# Approximate values from a learned model for materials that may not exist (not first-principles results)

Ca2Hf7O16 [R-3], N on O's site, in the growth that favours it most by ML-r²SCAN with HSE06 band edges (remark: further charges may be stable) => formation energy with Fermi level at valence band top (charge +1) 0.48 eV
TlNdS2 [No. 166], F incorporated on the S sublattice (FS), optimal growth conditions for forming the defect by ML-r²SCAN+rVV10 with HSE06 band edges (remark: further charges may be stable) => formation energy with Fermi level at valence band top (charge +1) 0.22 eV